Rough figures, taken from calculations and perturbed at random

{"formula": "c-silicon", "case": "complex of a substitutional Sb atom and a Si interstitial (Sb_Si–Si_i)", "xc": "approximate HSE06 hybrid DFT", "(2+/3+) triple donor level below the conduction band [eV]": 0.63}
{"formula": "sinoite (disilicon dinitride oxide)", "case": "nitrogen–silicon divacancy (V_N–V_Si)", "xc": "approximate HSE06 hybrid DFT", "remark": "v_N–v_Si(-2) can rearrange into a lower defect; v_N–v_Si(-3) can rearrange into a lower defect; v_N–v_Si(-3) may not be converged; v_N–v_Si can rearrange into a lower defect", "(3-/2-) triple acceptor level below the conduction band [eV]": 2.93}